Estimates, from a fitted model

# ML-estimated formation enthalpy [eV/atom]; ML-estimated atomic volume [Å³]; ML-estimated compression modulus [gigapascals]; ML-estimated coefficient of thermal conductivity [W/(m K)]
Al2S5Te | -0.85, 23.8, 22.7, 1.82
Zn3Sn3Te2F30 | -2.31, 13.75, 30.8, 1.54
Rb3PO4 | -2.48, 18.55, 36.6, 1.07
Au4Zr3 | -0.60, 19.02, 147, 12.2
Nd5Mg3 | -0.12, 30.5, 35.4, 7.9
Hf8Mg2Se3N10 | -1.79, 13.95, 166, 4.79
SrLiF3 | -3.83, 11.68, 79, 3.51
Cs3Sn | -0.21, 56.2, 8.1, 0.52
Au2Cl | -0.11, 22.9, 32.7, 1.15
Ag2FeGeS4 | -0.42, 21.2, 62, 0.78
Cs3Li(MoO4)2 | -2.25, 20.5, 23.9, 1.28
La2ZrO5 | -3.83, 15.59, 129, 3.22
TeWO4 | -1.67, 14.45, 55, 2.51
Li0.46In1.54 | -0.20, 23.1, 38.7, 79
CsAuBr4 | -0.88, 35.5, 10.7, 0.391
Nb7.4Ni5.6 | -0.21, 14.70, 208, 13.2
KBCl4 | -1.58, 26.4, 10.4, 1.11
Sm3BiO | -1.75, 24.2, 78, 2.39
RbCuGeBr7 | -0.91, 32.0, 11.7, 0.56
N26H16 (Cc, #9) | 0.28, 9.84, 9.7, 2.70
TiIn | -0.24, 19.11, 97, 29.7
La3Mg11 | -0.13, 26.8, 38.3, 17.7
Si2N5 | -0.56, 11.06, 140, 52
N6O5 | 0.20, 14.11, 6.7, 2.85
CrFeO4 | -1.72, 12.28, 70, 5.3
Y5Fe3Si10 | -0.68, 17.32, 113, 3.08
Ni2Ga (Cmcm, #63) | -0.35, 11.62, 175, 29.4
Si3Ni | -0.21, 14.70, 129, 29.1
Ti5Zn3 | -0.19, 16.19, 113, 14.4
Ho5N3 | -1.52, 18.09, 116, 19.7
SbAg2Ni | -0.04, 16.56, 101, 32.9